# Surrogate-model predictions for real and hypothetical materials

When O7 Pa2 Ra2 (I4, no. 79) is calculated with ML-GGA-PBEsol, the B$_0$ is 104 GPa.